Surrogate-model predictions

{"formula": "anatase TiO2", "sg": "I41/amd", "case": "K in place of one Ti atom next to Te in place of one O atom", "xc": "ML-HSE06", "binding energy with pair and constituents neutral [eV]": 2.64}
{"formula": "diamond", "case": "one B atom in place of a host C atom and the Zn-on-C substitution on neighbouring sites", "xc": "ML-estimated HSE06", "association energy for B_C(-1) + Zn_C(-1) → B_C–Zn_C(-2) [eV]": -1.1}
{"formula": "monoclinic ZrO2", "case": "Mo replacing a Zr atom paired with interstitial Na", "xc": "ML-HSE06", "complex binding energy for total charge -1 [eV]": 0.51}
{"formula": "wurtzite AlN", "case": "complex of Mg at an Al site and interstitial C", "xc": "ML-HSE06", "charge-conserving binding energy for Mg_Al(-1) + C_i(-1) → Mg_Al–C_i(-2) [eV]": -0.13}
{"formula": "Hf0.5Zr0.5O2 in hafnia's polar orthorhombic form, with Hf and Zr in alternate (001) planes", "case": "F_O-Mg_Zr pair", "xc": "ML-HSE06", "binding energy of the complex formed via F_O(+1) + Mg_Zr(0) → F_O–Mg_Zr(+1) [eV]": 0.68}
{"formula": "zinc-blende GaAs", "case": "Te on As's site next to interstitial N", "xc": "surrogate HSE06", "binding energy (attraction positive) for Te_As(+1) + N_i(-1) → Te_As–N_i(0) [eV]": 0.57}
{"formula": "In0.5Ga0.5As, with In and Ga in alternate (001) planes (the real alloy is mostly random)", "case": "nearest-neighbour pair of Si substituting for Ga and substitutional Ca on the In site", "xc": "ML-estimated HSE06", "binding energy (positive if they attract) (Ca_In(-1) + Si_Ga(+1) → Ca_In–Si_Ga(0)) [eV]": 0.31}
{"formula": "rhombohedral perovskite LaAlO3", "case": "B_Al-Na_i pair", "xc": "surrogate HSE06", "binding energy in the neutral charge state [eV]": 0.44}
{"formula": "wurtzite GaN", "case": "Mn on the Ga site next to a Zr atom occupying a Ga site", "xc": "ML-estimated HSE06", "energy gain upon Mn_Ga(-1) + Zr_Ga(+1) → Mn_Ga–Zr_Ga(0) [eV]": 0.61}
{"formula": "fluorite CaF2", "case": "interstitial C atom adjacent to one C atom in place of a host F atom", "xc": "estimated HSE06", "binding energy of the complex formed via C_F(-1) + C_i(-1) → C_F–C_i(-2) [eV]": 1.55}
{"formula": "β-Ga2O3", "case": "nearest-neighbor pair of titanium in place of one gallium atom and boron substituting for gallium", "xc": "ML-HSE06", "neutral complex dissociation energy [eV]": 0.14}
{"formula": "quartz (SiO2)", "sg": "P3221", "case": "scandium atom occupying a silicon site beside scandium replacing a silicon atom", "xc": "ML-HSE06", "pair binding energy at total charge -1 [eV]": 0.68}
{"formula": "zircon, ZrSiO4", "case": "titanium replacing a silicon atom beside tin substituting for silicon", "xc": "surrogate HSE06", "binding energy, neutral complex from neutral partners [eV]": 0.03}
{"formula": "zinc-blende InP", "case": "Li_In substitutional defect with a single Zn atom replacing In as its nearest neighbour", "xc": "surrogate HSE06", "fixed-charge binding energy (q = 0) [eV]": 0.53}
{"formula": "bulk 2H-MoS2", "case": "substitutional N on the S sublattice paired with a F interstitial", "xc": "surrogate HSE06", "stabilization energy of the pair in N_S(-1) + F_i(-1) → N_S–F_i(-2) [eV]": -0.14}
{"formula": "bixbyite In2O3", "case": "C on O's site next to S on O's site", "xc": "estimated HSE06", "binding energy of the neutral pair [eV]": 0.86}